ML estimates for known or invented materials (not simulated directly).

Formula & Space group & Case & Method & Remark & Result \\
\hline
Cu2CoAl & I4/mmm & - & ML-DFT-r2SCAN & - & reflectance (550 nm) 58.1 % \\
junction between Al0.625Ga0.375As0.25Sb0.75 and AlSb (substrate: In0.82Al0.18As(001)) & - & - & ML-HSE06 + SOC & - & estimated second layer's gap 1.29 eV \\
TaBi4O8F & P4mm & - & ML-HSE06, of the electrons alone, at long wavelengths & - & refractive index 2.27 \\
Se3O2 & Cc & - & ML-r²SCAN+rVV10 & - & electron density of states mass 2.9 m_e \\
Mg5Al4Fe6Au4 & P-4m2 & - & ML-DFT-r2SCAN & - & resistivity times mean free path along worst axis 37.4 ×10⁻¹⁶ Ω m² \\
Nd6Dy6Mg7Sb & P-1 & - & ML-DFT-r2SCAN & - & states at Fermi level 0.97 per eV per atom \\
C12H12ZnCl2N2 & P-1 & - & ML-r²SCAN+rVV10 & - & estimated least direct gap 2.95 eV \\
CdZnSe2 & P-4m2 & - & ML-DFT-HSE06 & - & electronic polarisability 15.3 Å³ per formula unit \\
Sr4BiO(AsO4)3 & P21/m & - & ML-r²SCAN shifted to the HSE06 gap + SOC & - & birefringence at 589 nm 0.040 \\
Ba2Sr3Ti20Ni5 & C2/m & (001) surface & ML-DFT-r2SCAN & - & tensile surface stress averaged over directions 0.52 N/m \\
RbScO2 & R-3m & - & ML-GW (G₀W₀@r²SCAN) & - & estimated least direct gap with spin-orbit coupling 6.14 eV \\
Ba2HoSc2IrO8 & P4/mmm & - & ML-DFT-r2SCAN & - & Poisson ratio 0.289 \\
Y2IrSb & Amm2 & - & ML-DFT-r2SCAN & - & resistivity times mean free path along worst axis 96 ×10⁻¹⁶ Ω m² \\
Y16O25 & I-42m & - & ML-r²SCAN shifted to the HSE06 gap & - & estimated onset above band gap 0.239 eV \\
Cs4La2EuIn3Ag2O12 & Cm & - & ML-r²SCAN shifted to the HSE06 gap & - & birefringence at long wavelengths 0.044 \\
K4Sr2TiP4 & Cc & - & ML-r²SCAN+rVV10 shifted to the HSE06 gap & - & birefringence at 589 nm 0.151 \\
MgBiBSe4 & P1 & - & ML-r²SCAN+rVV10 & - & estimated gap slope with log volume 3.17 eV \\
I41md TaP(101) on I4/mmm In(101) & - & - & ML-r²SCAN+rVV10 & - & contact potential 0.76 eV \\
AgInSn2Se6 & Cc & - & ML-r²SCAN+rVV10 shifted to the HSE06 gap & - & refractive index at long wavelengths 2.69 \\
Co18Ni3Te4P6S9 & C2/m & - & ML-r²SCAN+rVV10 & - & absorption of a small sphere in water (700 to 1350 nm) 4.76 μm²/μm³ \\
LaNiRuAs2 & P4/nmm & - & ML-DFT-r2SCAN & - & cohesive energy 5.00 eV/atom \\
CaYTeSe & P3m1 & - & ML-r²SCAN+rVV10 & - & density 4.93 g/cm³ \\
Mg3ZnO4 & Pm-3m & aluminum-for-magnesium substitution (Al_Mg), in the growth that favours it most & ML-r²SCAN with HSE06 band edges & further charges may be stable & formation energy with Fermi level at valence band top (charge -1) 7.43 eV \\
Lu2Ge2O7 & Fd-3m & - & ML-DFT-r2SCAN & - & highest polar longitudinal frequency 758 cm-1 \\